crystal	space group	system	theory	remark	result
ordered KAl2Ge0.5Sn0.5As	P3m1, trigonal	-	ML-r2SCAN+rVV10	-	bulk modulus 43.6 GPa
Fe3 P1 Pd2	Pn-3m, cubic	-	ML-r2SCAN	-	estimated band gap 0.00 eV
Cd4 Co2 Mn1 Pb2 S10	P3m1, trigonal	-	ML-r2SCAN and r2SCAN+rVV10	-	static permittivity 15.8
Sb2Se3	Pnma	Se migration by the vacancy mechanism, charge: -2, path: the easiest	ML-HSE06 on a learned potential's paths	-	migration barrier 0.60 eV
Ir	Fm-3m, cubic	isolated Hf solute atom	ML-r2SCAN	-	heat of solution from its element -2.50 eV
Ge4 Y5	Pnma, orthorhombic	-	ML-r2SCAN	-	shear modulus 40.9 GPa
Mo62Co38 amorphous alloy	-	-	ML-r2SCAN	a learned potential made the glass	formation energy 0.29 eV/atom
PbSc/a-SiO2 gate stack	-	-	ML-r2SCAN	a learned potential made the glass; this method failed a lab check	effective work function 3.74 eV
Au1 Co1 Hf4 In2	P321, trigonal	-	ML-r2SCAN	-	estimated band gap 0.00 eV
N2 O3 Sn3	Cmcm, orthorhombic	(001) face	an ML model of the study of adsorption in HSE06 (starting from r2SCAN's structures)	-	adsorption energy of N by HSE06 2.20 eV
Ag2 Hg1 S4 Sn1	I-42m, tetragonal	-	ML-r2SCAN	-	bulk modulus 56 GPa
amorphous Ge48S24Al12Se16	-	-	ML-r2SCAN+rVV10	a learned potential made the glass	Young's modulus 53 GPa
orthorhombic GeS (001) grown on cubic HgF2 (111)	-	-	ML-r2SCAN+rVV10	this method failed a lab check	work of separation 0.80 J/m²
N2 O7 V1	P21/c, monoclinic	-	ML-r2SCAN	-	static permittivity 6.34
Al7Te10	R32	-	ML-HSE06	-	estimated band gap 2.27 eV
a-SiO2-B2O3-ZrO2 (molar ratio 88.6:8.1:3.2)	-	-	ML-r2SCAN	a learned potential made the glass	static dielectric constant 3.87
a-B66N19C15 (density 2.279 g/cm³)	-	-	ML-r2SCAN+rVV10	a learned potential made the glass	Young's modulus 271 GPa
Ga2 Mg1 S2 Se2	R-3m, rhombohedral	-	ML-r2SCAN+rVV10	without LO-TO splitting	top optical phonon 442 cm-1
Bi3 I26 K2 Sn3 Y3	C2, monoclinic	-	ML-r2SCAN+rVV10	-	mean electron mass 1.31 m_e
a-Sc0.72Si0.28O0.87N0.51	-	-	an ML model of a learned potential	-	density 3.64 g/cm³
LuAlF6	R-3	F vacancy	ML-HSE06	further charges may be stable	transition level above valence band (0/-1) 8.19 eV
O1 Pa1 Rb1 S2	P4/mmm, tetragonal	-	ML-r2SCAN	-	hole mass 0.65 m_e
junction between KNbO3 and CaSn0.25Ti0.75O3 (substrate: KSbO3(001))	-	-	an ML model of a dielectric-dependent hybrid + spin-orbit coupling	this method failed a lab check	electron barrier from the first layer into the second 0.95 eV
a-Ga38S32Si30	-	-	an ML model of a learned potential	-	density 3.54 g/cm³